Compound	Space group	System	Method	E_surf [J m⁻²]
CaLa2Au	Cmcm	(010) surface	ML-DFT (r2SCAN)	0.6
K2Br	P63/mmc	(10-12) surface	ML-DFT (r2SCAN)	0.1
AlO6Sc3	No. 148	(0001) facet	ML-DFT (r2SCAN)	1.7
Au6PbPd2Y6	No. 127	(111) facet	ML-DFT (r2SCAN)	1.1
CoFe7Ga6	No. 148	(01-12) facet	ML-DFT (r2SCAN)	1.6
Al2Au5In3Pd10Zn3	No. 216	(110) facet	ML-DFT (r2SCAN)	1.1
AgTe2Y	No. 113	(210) facet	ML-DFT (r2SCAN)	0.4
Zr17Zn4GeO40	C2/m	(40-1) surface	ML-DFT (r2SCAN)	1.1
Gd2O5SrZn	No. 140	(102) facet	ML-r2SCAN+rVV10	1.4
LuO6ScY2	No. 194	(10-11) facet	ML-DFT (r2SCAN)	1.3
Al3Ge6Zn	P21/m	(001) surface	ML-DFT (r2SCAN)	0.8
Al4Ge3O12	No. 12	(201) facet	ML-DFT (r2SCAN)	1.3